Estimates for ideal, clean interfaces

| Crystal | Functional | Work of separation (WoS) [J m⁻²] |
|---|---|---|
| Al(111) on CuAl(10-1) | ML-estimated r2SCAN+rVV10 | 2.08 |
| Fe3Al(100) on Fe2B(101) | ML-estimated r2SCAN+rVV10 | 4.65 |
| LaGa2(10-11) on CoSn2(100) | ML-estimated r2SCAN+rVV10 | 1.85 |
| F-43m BAs(100) on Cmcm CaSO4(010) | ML-estimated r2SCAN+rVV10 | 0.35 |